tetragonal AlGa3Ag4Ca2 (P-4m2) / ML-r²SCAN / interband imaginary permittivity ε″ at 5 eV 5.12